Machine-learning estimates, not calculations

Calculations on Sc on Hf's site next to interstitial N in monoclinic HfO2 in P21/c with estimated HSE06 yield a binding energy Eb ((Sc_Hf-Nᵢ)⁴⁻ formed from Sc_Hf⁻ + Nᵢ³⁻, positive = bound) of -0.44 eV. With ML-HSE06, we obtain for a K–As defect pair (Kᵢ–As_N) in wurtzite GaN in P6₃mc, #186 a binding energy Eb (neutral defects, positive = bound) of 0.19 eV. Calculations on a Si–C defect pair (Si_Ga–C_Ga) in zinc-blende GaAs with estimated HSE06 yield a binding energy Eb (neutral defects, positive = bound) of 0.53 eV.